rhombohedral Ag₃KRb₂Sb₂ (space group R3̄m)
functional: ML-r2SCAN+SOC
r2SCAN+SOC band gap: 1.36 eV